Estimates, from a fitted model

For each compound: ML-estimated average volume per atom [Å³ per atom]; ML-estimated Debye temperature Θ_D [K]; ML-estimated energy of formation [eV/atom]; ML-estimated point of fusion [K]
TlGa: 24.0 106 0.00 440
CeAlSn: 25.7 313 -0.66 1600
EuZn3WN4: 13.16 370 -0.60 1700
Y2Te2W2O13: 13.69 314 -2.4 1400
NiFe2TeO7: 10.51 530 -1.5 1500
CsSbH2SF10: 15.56 161 -2.1 380
BiPt2: 18.58 183 -0.16 1300
GaFeC2N3F5: 13.74 317 -1.4 650
BaAu1.8Yb0.2F8: 16.30 156 -2.2 680
Si3H2As2BF4: 17.00 225 -1.4 480
CaMn2Si2: 17.14 448 -0.43 1500
I4/mmm Sr2Pd(OF)2: 14.97 384 -2.8 1600
HfB2MgO6: 9.77 608 -3.2 1800
KIn3Te3As2S7: 28.0 183 -0.52 840
FePH4C5NO3: 11.92 327 -0.58 650
Sr2P: 33.8 230 -1.0 1500
P2/c TmCrW2O8: 11.56 432 -2.6 1900
GdSi2Pd2: 16.97 314 -0.9 1900
BaAgSbSe3: 28.3 177 -0.9 1000
As2CaO15P2Zr3: 13.70 458 -2.9 1600
HgH4C6N4O2: 11.97 206 0.02 440
S4TlV: 23.7 179 -0.55 840
ZrCePtBPd3: 16.38 242 -0.8 1600
La0.5P2Ru2Sr0.5: 17.75 354 -1.0 1900